Approximate values: calculated results with some random noise added.

The band offset VBM(ZnTe) − VBM(Hg0.375Cd0.625Se) for ZnTe/Hg0.375Cd0.625Se on GaSb(001), according to approximate HSE06 + SOC, is about 0.39 eV.
Question: For a vertical tungsten sulfoselenide/MoSSe heterostructure of monolayers, what is the band offset CBM(WSeS) − CBM(MoSSe) in approximate r2SCAN+rVV10 with HSE06 band edges? Answer: about -0.28 eV.
With exchange and correlation described by approximate r2SCAN+rVV10, the unrelaxed work of separation W_sep for 1L bismuth oxyiodide in contact with AuIn2(111) is 0.36 J m⁻².
Estimated vacancy formation energy (VFE) for vacancy-assisted diffusion of substitutional gold on rhodium sites in fcc metallic rhodium (Fm-3m, no. 225) (approximate r²SCAN): about 2.04 eV.
Approximate HSE puts the metastable (−1/−2) defect level below the bottom of the conduction band for Al on Zn's site next to a vacancy of Ga in InGaZnO4 (P2/m, an ordered alloy) (remark: Al_Zn–v_Ga(-2) can rearrange into a lower defect; Al_Zn–v_Ga can rearrange into a lower defect) at about 1.46 eV.
In approximate HSE06 (Ansatz, on a learned potential's structure, coarse mesh), the mean segregation energy ΔE_seg per point defect associated with a Σ9(114) grain boundary in W, second form, with Cl for its roomy atom is about -2.52 eV.
